Task: estimate the ML-r²SCAN result for a neutral Fe vacancy in Fe5Pt6Ge in Immm (Fe-rich).
Answer: formation energy 1.0 eV